A fitted model's guesses for possibly hypothetical materials

We ran ML-r²SCAN+U and HSE06 on ErInO₃ (P3̄1m, no. 162) and found that its electronic polarizability volume is 7.9 Å³ per formula unit.
When Ni₂Pt₃O₈ (C2/m, no. 12) is calculated with ML-r2SCAN meta-GGA, the electronic polarizability volume is 24.1 Å³ per formula unit.
When LiMg₂AsI₂ (C2/c, no. 15) is calculated with ML-r²SCAN+rVV10 and HSE06, the electronic polarizability volume is 22.6 Å³ per formula unit.
We ran ML-HSE06 hybrid DFT on CuPdP2O7 (P21) and found that its electronic polarizability volume is 14.0 Å³ per formula unit.
We ran ML-HSE06 hybrid DFT on TlSbBr4 (P2/c) and found that its electronic polarizability volume is 27.5 Å³ per formula unit.
We ran ML-HSE06 hybrid DFT on Rb₂Cd₂PoO₆ (C2/m, no. 12) and found that its electronic polarizability volume is 20.0 Å³ per formula unit.
We ran ML-r²SCAN+U and HSE06 on Mg₃Sc₆TePd₂O₁₈ (P1, no. 1) and found that its electronic polarizability volume is 38.8 Å³ per formula unit.
We ran ML-HSE06 hybrid DFT on SrGe7N12 (R-3) and found that its electronic polarizability volume is 32.6 Å³ per formula unit.